SrGeOSe2 in P212121, orthorhombic was studied in ML-r2SCAN meta-GGA, where its bulk modulus equals 31 GPa. potassium lithium aluminum fluoride (K5LiAl2F12) in R3, rhombohedral was studied in ML-r2SCAN meta-GGA (remark: without LO-TO splitting), where its top optical phonon equals 649 cm-1. Within ML-r2SCAN+rVV10 with HSE06 band edges, the point defect In_{As} in strontium indium arsenide (Sr3In3As5) in R-3c, rhombohedral (in the growth that favours it most) (remark: further charges may be stable) is found to have a formation energy with Fermi level in mid gap of 1.6 eV. FeCrS3 in R3c was studied in an ML model of an optimally tuned hybrid with spin-orbit coupling, where its predicted band gap equals 1.0 eV. Within ML-r2SCAN meta-GGA, Si5B3 in P4/ncc, tetragonal is found to have a predicted band gap of 0.0 eV. The point defect S_{P} in copper phosphide (CuP10) in P-1, triclinic was studied in ML-HSE06 hybrid DFT (remark: further charges may be stable), where its transition level above valence band (0/-1) equals 1.5 eV. VSi2B2O8 in P-3, trigonal was studied in ML-r2SCAN+U, where its hole mass equals 27 m_e. GaScHoSbO7 in Ima2, orthorhombic was studied in ML-r2SCAN meta-GGA, where its energy of formation equals -2.8 eV/atom. Within ML-r2SCAN+D3, a-SeS3 (remark: a learned potential made the glass) is found to have a predicted gap without tail states of 2.3 eV. Within ML-r2SCAN+rVV10, NaLiPrAlS4 in P-1 is found to have a mean electron mass of 0.8 m_e. a-Si–Al–B–O–N (25.1 at.% Si, 13.6 at.% Al, 2.5 at.% B, 28.3 at.% O and 30.6 at.% N) was studied in ML-r2SCAN+rVV10 (remark: a learned potential made the glass), where its formation energy equals -2.0 eV/atom. the intermetallic Sc5Co(010) surface in Cmcm, orthorhombic was studied in ML-RPBE, where its adsorption energy of N by RPBE equals -3.2 eV.